Properties predicted by machine learning for materials that may not exist:

[ML-r2SCAN+U] BiMnNbO₆ [P2₁/c]: m_h = 1.9 m₀
[ML-r2SCAN+U] B₂O₉Ti₄ [Cc]: m_h = 15 m₀
[ML-DFT-r2SCAN] BiIn₂MnS₆ [P1̄]: m_h = 2.3 m₀
[ML-DFT-r2SCAN] BeO₄₈Pb₁₅Zr₁₆ [C2/m]: m_h = 1.4 m₀
[ML-r2SCAN+rVV10] IK₃Pt [P6̄m2]: m_h = 6 m₀
[ML-r2SCAN+rVV10] Cl₆K₃Y [P2₁/c]: m_h = 12 m₀
[ML-r2SCAN+rVV10] AgIO₂ [C2]: m_h = 1.8 m₀
[ML-r2SCAN+U] B₅FeInO₁₄V₄ [C2/c]: m_h = 28 m₀